Formula, Symmetry, Case, Functional, Formation energy [eV]
Ni2MnGe, Fm-3m, "neutral Va_Mn, Mn-rich conditions", ML-DFT (r2SCAN), 0.73
RaNiP2O7, P-31m, "neutral Va_O, O-rich conditions", ML-DFT (r2SCAN), 4.66
barium monotelluride, Fm-3m, "neutral Va_Ba, Ba-rich conditions", ML-r2SCAN+rVV10, 6.94
Sc2TaN3, Pnma, "neutral Va_N, N-rich conditions", ML-DFT (r2SCAN), 3.49